Estimates, from a fitted model

# ML-estimated volume per atom [Å³ per atom]; ML-estimated bulk modulus [gigapascals]
Ba2Au2O5 (Pnma) is 17.0 83
Sn₅Mg₁₄O₂₄ is 10.7 149
ZrNa₄Si₂ is 26 27.5
Ni₂Cu₃Zn₃As₃F₇ is 13.8 83
MoCuO₃F₂ is 12.8 59
CeGeIn₄ is 25 60
ordered Rb₀.₅K₀.₅SmSe₂ is 31 37.5
MnBi3O8 is 12.9 98